At ambient conditions the ML-estimated formation enthalpy per atom of Bi6UO12 (R-3) is -1.66 eV/atom.